Approximate values from a learned model for possibly hypothetical materials (not calculations)

[ML-DFT-r2SCAN] OsV2N6H6 [P63/mcm]: clamped-ion permittivity ε∞ computed with the r2SCAN functional = 8
[ML-r2SCAN+rVV10] amorphous 47ZnO-32GeO₂-21SiO₂ (mol%) (remark: a learned potential made the glass): formation energy E_f = -2.0 eV/atom
[ML-r2SCAN+rVV10] Ba₂NiBi₂As₂Pd [P4mm, no. 99]: ħω_p = 4.2 eV
[ML-DFT-r2SCAN] PtIn₂ contact on 6H-SiC(0001): γ_int = 1.7 J/m^2
[ML-DFT-r2SCAN] Ti3V [P4/nmm]: formation enthalpy = 0.0 eV/atom
[ML-DFT-r2SCAN] BaSrZn10 [Pmmm]: compression modulus = 59 GPa
[an ML model of the study of adsorption in HSE06 (starting from r2SCAN's structures)] Na2MgGeTe4 [I-4], (110) surface: adsorption energy E_ads of CO calculated with the HSE06 hybrid functional = -0.3 eV
[ML-DFT-r2SCAN] Pt6Cd2H [Fm-3m], (111) surface: surface formation energy = 1.3 J/m^2
[ML-DFT-HSE06] K₂In₂GeSe₆ [Cc, no. 9]: predicted energy gap = 2.5 eV
[ML-DFT-HSE06] BiO2Cl [R-3m]: predicted energy gap = 1.7 eV
[ML-HSE06+SOC] AlₓGa₁₋ₓAs (x = 0.125)/GaAs₁₋ₓPₓ (x = 0.1875) heterojunction on InP(001) (remark: this method failed a lab check): conduction-band offset (GaAs₀.₈₁₂₅P₀.₁₈₇₅ minus Al₀.₁₂₅Ga₀.₈₇₅As) = 0.0 eV
[ML-DFT-HSE06] Mg₃InN₃ [R3m, no. 160], (011̄2) face, from the bulk band edges: E_vac − E_VBM = 4.8 eV
[ML-DFT-r2SCAN] Ta₆Mo₅Ga [Immm, no. 71], (001) face: E_vac − EF = 4.7 eV
[ML-DFT-r2SCAN] YPdMg₄ [R3m, no. 160]: formation enthalpy = -0.3 eV/atom
[ML-r2SCAN+rVV10 with HSE06 band edges] CaTiO₃(100) (orthorhombic perovskite structure)/Os(0001) interface: n-type Schottky barrier = 0.3 eV
[ML-r2SCAN+rVV10] LiMn2Pd3 [P4/nmm], (001) surface: E_vac − EF = 3.3 eV
[ML-r2SCAN+rVV10 with HSE06 band edges] CuAlS₃ [R3̄, no. 148], Vac_S center (remark: further charges may be stable): (0/1+) CTL above the VBM = 0.7 eV
[an ML model of the study of a defect (r2SCAN+rVV10, against HSE06's band edges)] Ag₂CdGeSe₃S [Cm, no. 8], Cd_Ge center (remark: further charges may be stable): defect formation energy at mid-gap under the most favorable growth conditions = 1.7 eV
[ML-DFT-r2SCAN] Ta₈O₁₃(SO₄)₈ [R3̄, no. 148]: static dielectric constant = 14
[ML-DFT-r2SCAN] MgTiCuTl [P4mm, no. 99]: predicted energy gap = 0.0 eV
[ML-r2SCAN+rVV10 with HSE06 band edges] TeO₂(101) (paratellurite structure)/Ir(111) interface: n-type Schottky barrier = 2.0 eV
[ML-r2SCAN+rVV10] monolayer ZrNCl on ZrSiTe: work of adhesion W_adh for rigid separation = 0.2 J/m^2
[ML-DFT-r2SCAN] ZrTa on amorphous SiO2 (remark: a learned potential made the glass; this method failed a lab check): Φm,eff = 3.7 eV
[ML-HSE06+SOC] GaSb/In₀.₆₂₅Al₀.₃₇₅As₀.₇₅Sb₀.₂₅ heterojunction on GaSb(110) (remark: this method failed a lab check): conduction-band offset (In₀.₆₂₅Al₀.₃₇₅As₀.₇₅Sb₀.₂₅ minus GaSb) = -0.5 eV